AuLaMgP₂ in P3m1 by ML-hybrid DFT (HSE06) -> reflectance below the gap 0.32
C₃₁H₁₆BF₁₃N₂ in P1 by ML-hybrid DFT (HSE06) -> reflectance below the gap 0.07
MgO₉Sr₃Ta₂ in P-3m1 by ML-hybrid DFT (HSE06) -> reflectance below the gap 0.11
Ag₄HfSe₄ in I-42m by ML-r2SCAN and r2SCAN+rVV10 -> reflectance below the gap 0.20
O₆Pb₂TiZr in Cm by ML-DFT (r2SCAN) -> reflectance below the gap 0.17
CsKNaLiF8 in Pmn21 by ML-DFT (r2SCAN) -> reflectance below the gap 0.048
CdF₆Np in Fm-3m by ML-r2SCAN+U and HSE06 -> reflectance below the gap 0.032
BeSe₄Y₂ in P2₁/c by ML-hybrid DFT (HSE06) -> reflectance below the gap 0.20
SbSe₃Si in P-31m by ML-r2SCAN and r2SCAN+rVV10 -> reflectance below the gap 0.28
Ac₂CuH₂LiSb₂ in P422 by ML-DFT (r2SCAN) -> reflectance below the gap 0.32
MgO₄Ti₂ in Pbcm by ML-hybrid DFT (HSE06) -> reflectance below the gap 0.15
Cr₆NiO₁₆ in P2/m by ML-hybrid DFT (HSE06) -> reflectance below the gap 0.14
Ca3(AsO4)2 in P21/c by ML-hybrid DFT (HSE06) -> reflectance below the gap 0.065
RaCaMgSbP in Cmc21 by ML-r2SCAN and r2SCAN+rVV10 -> reflectance below the gap 0.23
CeCo₂O₇Sr₃ in P-4 by ML-hybrid DFT (HSE06) -> reflectance below the gap 0.12
Br₅CdLiRb₂ in Pmc2₁ by ML-hybrid DFT (HSE06) -> reflectance below the gap 0.07